Machine-learning estimates, not calculations

At the surrogate r²SCAN+rVV10 level, tantalum nitride (10-10) [P-6m2]/CaNb2O4(100) [Pbcm] (remark: this method failed a lab check: work of separation) shows an ideal work of separation (W_sep) of 2.16 J/m^2.

According to surrogate r²SCAN+rVV10, iron carbide (010) [Pnma]/alumina(01-12) [R-3c] (remark: this method failed a lab check: work of separation) has an ideal work of separation (W_sep) of 2.6 J/m^2.

At the surrogate r²SCAN+rVV10 level, Pnma CaH2(001) on Immm K2PtS2(011) shows an ideal work of separation (W_sep) of 0.86 J/m^2.

According to surrogate r²SCAN+rVV10, molybdenum digermanide (101) [Pnma]/BaAg5(11-21) [P6/mmm] has an ideal work of separation (W_sep) of 2.01 J/m^2.

According to surrogate r²SCAN+rVV10, AlTi4N3(0001) [P6_3/mmc]/gadolinium aluminate (001) [Pnma] (remark: this method failed a lab check: work of separation) has an ideal work of separation (W_sep) of 2.37 J/m^2.

At the surrogate r²SCAN+rVV10 level, Ta6S(001) [C2/c]/germanium telluride (11-20) [R3m] (remark: this method failed a lab check: work of separation) shows an ideal work of separation (W_sep) of 3.07 J/m^2.

According to surrogate r²SCAN+rVV10, copper disulfide (100) [Pa-3]/zirconium monosilicide (010) [Cmcm] has an ideal work of separation (W_sep) of 1.66 J/m^2.

According to surrogate r²SCAN+rVV10, nickel subsulfide (10-11) [R32]/titanium hydride (101) [I4/mmm] has an ideal work of separation (W_sep) of 1.67 J/m^2.

According to surrogate r²SCAN+rVV10, CuAl(001) [C2/m]/zinc ferrite (100) [Fd-3m] (remark: this method failed a lab check: work of separation) has an ideal work of separation (W_sep) of 2.54 J/m^2.

According to surrogate r²SCAN+rVV10, Pbcn FeAl3Si2(001) on Pm-3m CsCl(110) (remark: this method failed a lab check: work of separation) has an ideal work of separation (W_sep) of 0.59 J/m^2.

At the surrogate r²SCAN+rVV10 level, magnesium(10-10) [P6_3/mmc]/hafnium dodecaboride (111) [Fm-3m] shows an ideal work of separation (W_sep) of 3.84 J/m^2.

At the surrogate r²SCAN+rVV10 level, terbium arsenate (110) [I4_1/amd]/platinum(II) sulfide (110) [P4_2/mmc] shows an ideal work of separation (W_sep) of 0.66 J/m^2.

According to surrogate r²SCAN+rVV10, ditantalum nitride (10-10) [P-31m]/tungsten(100) [Pm-3n] has an ideal work of separation (W_sep) of 6.05 J/m^2.

According to surrogate r²SCAN+rVV10, rhenium(10-11) [P6_3/mmc]/MgPd(110) [Pm-3m] has an ideal work of separation (W_sep) of 3.66 J/m^2.

At the surrogate r²SCAN+rVV10 level, CoGa3(001) [P4_2/mnm]/trinickel diselenide (10-11) [R32] shows an ideal work of separation (W_sep) of 1.92 J/m^2.

According to surrogate r²SCAN+rVV10, niobium diselenide (0001) [P6_3/mmc]/AlO2H(100) [Pnma] (remark: this method failed a lab check: work of separation) has an ideal work of separation (W_sep) of 0.24 J/m^2.